# A fitted model's guesses for known or invented materials (not calculations)

ML-r2SCAN+rVV10 run on ordered Cs0.5Rb0.5In0.5Ga0.5Br4 (No. 62) finished: conduction-band effective mass = 0.74 mₑ
ML-DFT-r2SCAN run on LuNbO4 (No. 13) finished: conduction-band effective mass = 2.46 mₑ
ML-r2SCAN+U run on Ba10LiMn6O24F2 (No. 1) finished: conduction-band effective mass = 19.6 mₑ
ML-DFT-r2SCAN run on RbK2NaH4 (Cmcm) finished: conduction-band effective mass = 0.66 mₑ
ML-r2SCAN+rVV10 run on Zn2H20C21I2N3 (No. 2) finished: conduction-band effective mass = 5.8 mₑ
ML-DFT-r2SCAN run on NASICON-type Ti4Sn(PO4)6 finished: conduction-band effective mass = 24.8 mₑ
ML-r2SCAN+rVV10 run on Bi5H12C6O2 (Cc) finished: conduction-band effective mass = 0.70 mₑ
ML-r2SCAN+U run on Mn5CoPtO10 (No. 12) finished: conduction-band effective mass = 1.38 mₑ
ML-r2SCAN+rVV10 run on In4TeCS (No. 8) finished: conduction-band effective mass = 0.203 mₑ
ML-r2SCAN+U run on HfAlGeAs2O8 (Pnnm) finished: conduction-band effective mass = 2.07 mₑ
ML-DFT-r2SCAN run on Mg5Ta3O11 (Pnma) finished: conduction-band effective mass = 4.6 mₑ
ML-r2SCAN+rVV10 run on Cs3K3Mg4Cl14 (P-1) finished: conduction-band effective mass = 0.43 mₑ
ML-DFT-r2SCAN run on RaY2CoS5 (No. 140) finished: conduction-band effective mass = 2.19 mₑ
ML-r2SCAN+rVV10 run on ordered In0.25Ga0.5Al0.25Sb (No. 121) finished: conduction-band effective mass = 0.074 mₑ
ML-r2SCAN+rVV10 run on GaZrNbO6 (No. 82) finished: conduction-band effective mass = 1.74 mₑ
ML-r2SCAN+rVV10 run on C20H16Cu2N4Se21Nb8 (P-1) finished: conduction-band effective mass = 6.8 mₑ
ML-r2SCAN+U run on AsP4O12 (Pbcn) finished: conduction-band effective mass = 7.1 mₑ
ML-r2SCAN+rVV10 run on PuTaZn2Te2O12 (No. 2) finished: conduction-band effective mass = 5.0 mₑ
ML-r2SCAN+rVV10 run on RbLuZnS3 (No. 63) finished: conduction-band effective mass = 0.62 mₑ
ML-r2SCAN+rVV10 run on Ba6HfTe4S6 (No. 147) finished: conduction-band effective mass = 0.62 mₑ
ML-r2SCAN+rVV10 run on LiTl2PaS4 (No. 10) finished: conduction-band effective mass = 3.6 mₑ
ML-r2SCAN+rVV10 run on C4H10DyP3O12 (No. 25) finished: conduction-band effective mass = 2.51 mₑ
ML-r2SCAN+rVV10 run on BaGeSe2 (C2/c) finished: conduction-band effective mass = 0.53 mₑ
ML-DFT-r2SCAN run on AlB2N3 (No. 36) finished: conduction-band effective mass = 0.54 mₑ